A fitted model's guesses for known or invented materials:

- CdIn2GeAs4 in I-42m: ML-r²SCAN+rVV10 and r²SCAN largest shear d 2.30 pC/N